Machine-learning estimates, not calculations

Crystal	Symmetry	Case	Functional	Migration barrier [eV]
CaF2	Fm-3m	Pt migration by the interstitial mechanism, fluorite-type, charge +2	surrogate r²SCAN	2.09
3C-SiC	F4̄3m, no. 216	diffusion of C-site Sn via C vacancies, q=+2	surrogate r²SCAN	7.39
tetragonal ZrO₂	P4₂/nmc, no. 137	migration of the Ge interstitial, q=+4	ML-r²SCAN	2.52